Surrogate-model predictions

a film of Tl(0001) on ZrB12(110) was studied in surrogate r²SCAN+rVV10, where its interfacial work of separation equals 1.52 J/m^2. a film of Li(111) on V(111) was studied in surrogate r²SCAN+rVV10, where its interfacial work of separation equals 2.09 J/m^2. Within surrogate r²SCAN+rVV10, I4/mcm Ba3SiO5(110) on P2/c GdTaO4(001) is found to have an interfacial work of separation of 1.86 J/m^2. the Ga(010)/LaOBr(001) interface was studied in surrogate r²SCAN+rVV10 (remark: this method failed a lab check: a work of adhesion's change between two substrates), where its interfacial work of separation equals 0.33 J/m^2. Within surrogate r²SCAN+rVV10, a film of Nb2AlC(0001) on AlN(0001)A (remark: this method failed a lab check: work of separation) is found to have an interfacial work of separation of 4.35 J/m^2. a film of tetragonal HfO2(100) on Rb2PbCl6(110) was studied in surrogate r²SCAN+rVV10, where its interfacial work of separation equals 0.42 J/m^2. Within surrogate r²SCAN+rVV10, a film of Rb2Te(111) on InTaO4(110) is found to have an interfacial work of separation of 0.83 J/m^2. Within surrogate r²SCAN+rVV10, a film of Pt2B(10-10) on ThRh3(110) is found to have an interfacial work of separation of 4.16 J/m^2. I4/mcm Mo5Si3(110) on I4/mmm HfH2(112) was studied in surrogate r²SCAN+rVV10, where its interfacial work of separation equals 2.93 J/m^2. the Pd(001)/ZnF2(110) interface was studied in surrogate r²SCAN+rVV10 (remark: this method failed a lab check: a work of adhesion's change between two substrates), where its interfacial work of separation equals 0.75 J/m^2. Within surrogate r²SCAN+rVV10, a film of CaMg2Bi2(0001) on SnSe(100) (Pnma) is found to have an interfacial work of separation of 0.61 J/m^2. Within surrogate r²SCAN+rVV10, Fm-3m Co(100) on R-3m CsICl2(11-20) (remark: this method failed a lab check: work of separation) is found to have an interfacial work of separation of 1.76 J/m^2. a film of Cu3Au(100) on NiGe(001) was studied in surrogate r²SCAN+rVV10, where its interfacial work of separation equals 3.02 J/m^2. a film of PtCoO2(0001) on TmIn3(111) was studied in surrogate r²SCAN+rVV10, where its interfacial work of separation equals 4.63 J/m^2. a film of Pa(110) on LiGa(110) was studied in surrogate r²SCAN+rVV10, where its interfacial work of separation equals 2.68 J/m^2. a film of AuSn4(110) on AgCd2GaS4(100) was studied in surrogate r²SCAN+rVV10 (remark: this method failed a lab check: work of separation), where its interfacial work of separation equals 0.79 J/m^2. Within surrogate r²SCAN+rVV10, a film of Ti3AlN(110) on Sr2SnS4(100) (remark: this method failed a lab check: work of separation) is found to have an interfacial work of separation of 1.8 J/m^2. Within surrogate r²SCAN+rVV10, a film of Hf3AlN(001) on CuSe2(010) is found to have an interfacial work of separation of 3.04 J/m^2. P63mc CdBr2(0001) [4H polytype] on R-3c NdAlO3(0001) was studied in surrogate r²SCAN+rVV10, where its interfacial work of separation equals 0.34 J/m^2. I4/mmm WSi2(101) on Cmcm NbB(111) was studied in surrogate r²SCAN+rVV10, where its interfacial work of separation equals 3.83 J/m^2. a film of Pd7Se2(001) on HfSe3(10-1) was studied in surrogate r²SCAN+rVV10 (remark: this method failed a lab check: work of separation), where its interfacial work of separation equals 1.12 J/m^2. a film of AgLaOS(102) on Ba3Nb2O8(01-12) was studied in surrogate r²SCAN+rVV10, where its interfacial work of separation equals 0.93 J/m^2. the K(110)/C-terminated WC(0001) interface was studied in surrogate r²SCAN+rVV10 (remark: this method has passed no lab check, and failed one on pairs that react), where its interfacial work of separation equals 1.64 J/m^2. a film of YSi(001) on NbPd3(001) was studied in surrogate r²SCAN+rVV10, where its interfacial work of separation equals 3.23 J/m^2.